Estimated by a model fitted to DFT

crystal; symmetry; case; functional; result
monoclinic HfO2; P21/c, no. 14; (Si_{O} + Na_{Hf}) complex; surrogate hybrid DFT (HSE06); pair binding energy (positive = bound) for Fermi energy at the conduction band edge -1.15 eV
diamond-cubic Ge; Fd-3m, no. 227; (Be_{i} + P_{Ge}) complex; ML-predicted hybrid DFT (HSE06); pair binding energy (positive = bound) for P_{Ge}^• + Be_{i}^× → (P_{Ge}–Be_{i})^• 0.46 eV
α-Al2O3; R-3c, no. 167; (Na_{Al} + Li_{Al}) complex; surrogate hybrid DFT (HSE06); pair binding energy (positive = bound) for Li_{Al}^• + Na_{Al}^× → (Li_{Al}–Na_{Al})^• 1.7 eV
α-quartz SiO2; -; (Cu_{i} + Cd_{Si}) complex; ML-hybrid DFT (HSE06); pair binding energy (positive = bound) for Cd_{Si}′′ + Cu_{i}^• → (Cd_{Si}–Cu_{i})′ 2.82 eV